Machine-learning estimates, not calculations

According to ML-HSE, a defect pair of an aluminum monovacancy and vanadium in an interstitial position in w-AlN (remark: shallow levels aren't counted) has a transition level ε(2−/−) measured down from the CBM of 1.75 eV.